Note: every value here is a machine-learned estimate of the named method's result; none was calculated or measured. Some random noise has been added.

The ML-predicted HSE06 functional places the pair binding energy (energy of the isolated neutral defects minus that of the neutral pair) for the Fe_i defect directly beside Be at a site normally held by W in WSe2 (P63/mmc) at 3.29 eV.
The ML-predicted HSE06 pairwise binding energy for Al substituting for W and the W monovacancy in adjacent positions in the bulk 2H-WS2 lattice (remark: all defects neutral) is 0.0 eV.
For N at an interstitial site and La on the Zn sublattice on neighbouring sites in zinc-blende ZnSe (remark: all defects neutral), the ML-predicted HSE06 defect-defect binding energy is about 3.22 eV.
The ML-predicted HSE06 number for the pair binding strength (energy by which the neutral pair lies below its separate neutral constituents) of one B atom adsorbed on the sheet as a nearest neighbour of substitutional Se on the Mo site in monolayer MoTe2 is 0.48 eV.
System: a defect pair in LaAlO3 with Au at a site normally held by Al next to a single Ta atom replacing Al; functional: ML-predicted HSE06; binding energy (separated minus paired, all defects neutral): 4.6 eV.
Here the binding energy (neutral pair relative to its separate neutral parts, positive if bound) for the Si-on-O substitution as a nearest neighbour of the P_O substitutional defect in Cu2O is given by ML-predicted HSE06 as -0.26 eV.
The table lists the ML-predicted HSE06 neutral complex binding energy for wurtzite BeO containing substitutional Br on the O site and the As-on-O substitution as nearest neighbours as about 4.9 eV.
We consider bulk 2H-MoS2 with an empty Mo lattice site sitting right next to one P atom in place of a host Mo atom, for which the ML-predicted HSE06 binding energy (neutral pair relative to its separate neutral parts, positive if bound) is 0.9 eV.
For reference, the ML-predicted HSE06 pair binding strength (energy by which the neutral pair lies below its separate neutral constituents) for a pair of adjacent defects in zinc-blende ZnSe comprising substitutional H on the Se site and the Al_i defect is about 2.0 eV.
The ML-predicted HSE06 number for the neutral-pair binding energy (positive when the pair is more stable than its separate neutral parts) of the 1NN complex of a single Cl interstitial with a single Ni interstitial in WS2 (P63/mmc) is 0.72 eV.
Question: For one Ca atom in place of a host Al atom and the S-on-O substitution on neighbouring sites in θ-Al2O3, what is the complex binding energy (sum of the two neutral formation energies minus that of the neutral pair) in ML-predicted HSE06? Answer: -0.3 eV.
For the defect-pair binding energy (all species neutral, positive for attraction) for Si occupying one O site adjacent to an interstitial F atom in β-Ga2O3, the ML-predicted HSE06 value is 2.41 eV.
The short answer is that the ML-predicted HSE06 defect binding energy (pair and separate parts all uncharged, positive means bound) for B at an interstitial site and Bi substituting for P in adjacent positions in the InP lattice is about 0.15 eV.
For a single Pt atom replacing Zr with the Sc interstitial as its nearest neighbour in Hf0.5Zr0.5O2 in hafnia's polar orthorhombic form, with Hf and Zr in alternate (001) planes (remark: all defects neutral), ML-predicted HSE06 gives the defect-defect binding energy as 7.1 eV.
